Neural-network predictions.

Task: estimate the ML-r2SCAN meta-GGA result for orthorhombic Tl2MoSe4 (space group Pnma).
Answer: bulk elastic modulus 16.4 GPa